Formula  Space group  Functional  Real refractive index (589 nm)
NaSbO(SeO3)2  Cmcm, #63  ML-r2SCAN+rVV10 shifted to the HSE06 gap  1.90